Calculated results with some random noise added

With approximate HSE06, we obtain for an empty O lattice site next to the O vacancy in cubic Y2O3 (space group Ia-3) (remark: at or just beyond a band edge in HSE06) a depth of the -1/-3 level below the CBM of -0.19 eV.
With approximate HSE06, we obtain for the Hf-on-In substitution adjacent to a single N atom replacing O in bixbyite In2O3 (remark: Hf_In–N_O(+5) has rearranged away from the named sites; Hf_In–N_O(+5) may not be converged; Hf_In–N_O(+3) has rearranged away from the named sites) a CBM-referenced depth of ε(+5/+3) of 1.75 eV.
With approximate HSE06, we obtain for the Hf_Ga-V_Ga pair in β-Ga2O3 (space group C2/m) (remark: Hf_Ga–v_Ga can rearrange into a lower defect) an energy of the 0/-2 transition below the conduction band bottom of 2.67 eV.
Calculations on the first-neighbour pair formed by Mg on the Si sublattice and one O atom in an interstitial position in 4H-SiC (space group P63mc) with approximate HSE06 yield a E_C − ε(0/-1) of 2.49 eV.